## NiAl(110) on PbWO4(101) (scheelite structure)
ML-r2SCAN+rVV10 with HSE06 band edges results
electron barrier: 1.74 eV

## interface between CuPd (110) and corundum-type Al2O3 (11−20)
ML-r2SCAN+rVV10 with HSE06 band edges results
electron barrier: 3.63 eV

## interface between Ni (001) and NaTaO3 (120)
ML-r2SCAN+rVV10 with HSE06 band edges results
electron barrier: 0.36 eV

## interface between Cu (111) and BeO (11−20)
ML-r2SCAN+rVV10 with HSE06 band edges results
electron barrier: 5.15 eV

## interface between Pt3Sn (111) and BaSO4 (100)
ML-r2SCAN+rVV10 with HSE06 band edges results
electron barrier: 3.90 eV

## interface between Fe (110) and BaO (001)
ML-r2SCAN+rVV10 with HSE06 band edges results
electron barrier: 0.68 eV

## RuAl(110) on MgTiO3(10−14) (ilmenite structure)
ML-r2SCAN+rVV10 with HSE06 band edges results
electron barrier: 1.17 eV

## interface between CoAl (110) and MoO3 (100)
ML-r2SCAN+rVV10 with HSE06 band edges results
electron barrier: 0.33 eV

## interface between La (111) and LaOCl (001)
ML-r2SCAN+rVV10 with HSE06 band edges results
electron barrier: 0.79 eV

## interface between Ti (0001) and MgSiN2 (100)
ML-r2SCAN+rVV10 with HSE06 band edges results
electron barrier: 2.42 eV

## interface between Au (111) and Li3PO4 (110)
ML-r2SCAN+rVV10 with HSE06 band edges results
electron barrier: 5.44 eV

## interface between Ti (0001) and Sr-terminated SrHfO3 (010)
ML-r2SCAN+rVV10 with HSE06 band edges results
electron barrier: 1.14 eV

## interface between Ga (010) and ZnWO4 (010)
ML-r2SCAN+rVV10 with HSE06 band edges results
electron barrier: 0.47 eV

## interface between TiAl (101) and AlN (10−10)
ML-r2SCAN+rVV10 with HSE06 band edges results
electron barrier: 2.65 eV

## interface between RuAl (110) and Sr-terminated SrSnO3 (010)
ML-r2SCAN+rVV10 with HSE06 band edges results
electron barrier: 0.20 eV

## Cu3Au(111) on BaO-ended BaZrO3(001) (cubic perovskite structure)
ML-r2SCAN+rVV10 with HSE06 band edges results
electron barrier: 2.09 eV

## Ag(111) on PbWO4(001) (scheelite structure)
ML-r2SCAN+rVV10 with HSE06 band edges results
electron barrier: 1.20 eV

## interface between Zn (0001) and ZrO2-terminated BaZrO3 (001)
ML-r2SCAN+rVV10 with HSE06 band edges results
electron barrier: 1.59 eV

## interface between W (110) and Ta3N5 (011)
ML-r2SCAN+rVV10 with HSE06 band edges results
electron barrier: 0.26 eV

## TiAl(101) on ZrSiO4(100) (zircon structure)
ML-r2SCAN+rVV10 with HSE06 band edges results
electron barrier: 1.66 eV

## interface between Tl (0001) and Zr-terminated SrZrO3 (101)
ML-r2SCAN+rVV10 with HSE06 band edges results
electron barrier: 1.77 eV

## interface between Hf (0001) and GaPO4 (01−12)
ML-r2SCAN+rVV10 with HSE06 band edges results
electron barrier: 2.07 eV

## CuZn(110) on CaCO3(10−14) (calcite structure)
ML-r2SCAN+rVV10 with HSE06 band edges results
electron barrier: 3.71 eV

## interface between Nb (110) and Li3PO4 (010)
ML-r2SCAN+rVV10 with HSE06 band edges results
electron barrier: 3.29 eV

## interface between CuZn (110) and MgO (001)
ML-r2SCAN+rVV10 with HSE06 band edges results
electron barrier: 3.98 eV

## interface between Nb (110) and LaInO3 (100)
ML-r2SCAN+rVV10 with HSE06 band edges results
electron barrier: 0.63 eV

## Al3Sc(111) on In2O3(110) (bixbyite structure)
ML-r2SCAN+rVV10 with HSE06 band edges results
electron barrier: -0.51 eV

## interface between Cu (001) and HfSiO4 (100)
ML-r2SCAN+rVV10 with HSE06 band edges results
electron barrier: 2.54 eV

## Ti(0001) on NaTaO3(001) (orthorhombic perovskite structure)
ML-r2SCAN+rVV10 with HSE06 band edges results
electron barrier: 0.01 eV

## interface between Al3Sc (111) and BaO-terminated BaSnO3 (001)
ML-r2SCAN+rVV10 with HSE06 band edges results
electron barrier: -0.64 eV

## interface between Na (110) and CaWO4 (001)
ML-r2SCAN+rVV10 with HSE06 band edges results
electron barrier: 0.43 eV

## Ta(110) on CdF2(110) (fluorite structure)
ML-r2SCAN+rVV10 with HSE06 band edges results
electron barrier: -0.02 eV